# Estimates from a network trained on simulations (not simulated directly)

Task: estimate the ML-r²SCAN+rVV10 with HSE06 band edges result for P-3m1 MgCl2(0001)/I-42d CuBS2(101).
Answer: valence offset (film less substrate) -3.81 eV

Q: What does ML-r²SCAN+rVV10 with HSE06 band edges give for P4/nmm SnO(001)/Fd-3m MgIn2S4(100)?
A: The valence offset (film less substrate) is 2.35 eV.

Q: What does ML-r²SCAN+rVV10 with HSE06 band edges give for I-42d CuAlTe2(110)/P6_3mc CdSe(11-20)?
A: The valence offset (film less substrate) is 0.91 eV.

Q: What does ML-r²SCAN+rVV10 with HSE06 band edges give for Fm-3m ScN(100)/Pnnm OsSb2(110), lattice match 3?
A: The valence offset (film less substrate) is 0.22 eV.

Q: What does ML-r²SCAN+rVV10 with HSE06 band edges give for P-3m1 Ag2BaS2(10-11)/Pa-3 SrN2O6(111), lattice match 2?
A: The valence offset (film less substrate) is 4.47 eV.

Q: What does ML-r²SCAN+rVV10 with HSE06 band edges give for P31c Ge3N4(10-10) on Pnma GeS(001)?
A: The valence offset (film less substrate) is -1.35 eV.

Task: estimate the ML-r²SCAN+rVV10 with HSE06 band edges result for Fm-3m BaTe(100)/6H SiC(10-10).
Answer: valence offset (film less substrate) 0.23 eV

Q: What does ML-r²SCAN+rVV10 with HSE06 band edges give for Fm-3m Tl2PtCl6(111)/I4/mmm Sr2TiO4(001)?
A: The valence offset (film less substrate) is -1.45 eV.

Q: What does ML-r²SCAN+rVV10 with HSE06 band edges give for Ibam SiSe2(010) on P2/c Lu2WO6(101)?
A: The valence offset (film less substrate) is 1.51 eV.

Task: estimate the ML-r²SCAN+rVV10 with HSE06 band edges result for P-3m1 Ho2O2Se(01-11) on P-3m1 SnSe2(0001) (remark: 4f levels left out).
Answer: valence offset (film less substrate) 0.89 eV

Task: estimate the ML-r²SCAN+rVV10 with HSE06 band edges result for R-3m SmSI(0001)/Fm-3m CaF2(111) (remark: 4f levels left out).
Answer: valence offset (film less substrate) 2.96 eV

Q: What does ML-r²SCAN+rVV10 with HSE06 band edges give for Fm-3m CaS(100)/R-3m CuGaO2(01-12)?
A: The valence offset (film less substrate) is -0.17 eV.

Q: What does ML-r²SCAN+rVV10 with HSE06 band edges give for P6_3mc InN(0001)B/Pnma Sr2Ge(001)?
A: The valence offset (film less substrate) is -1.38 eV.

Q: What does ML-r²SCAN+rVV10 with HSE06 band edges give for R-3 NaBiO3(0001)/Fm-3m Mg2Si(111)?
A: The valence offset (film less substrate) is -3.26 eV.

Task: estimate the ML-r²SCAN+rVV10 with HSE06 band edges result for Cmcm Ta3N5(110) on I4/mmm Ca4Bi2O(001).
Answer: valence offset (film less substrate) -2.51 eV

Task: estimate the ML-r²SCAN+rVV10 with HSE06 band edges result for I4_1/a CaZnF4(112)/P4_2/m PdS(001).
Answer: valence offset (film less substrate) -4.10 eV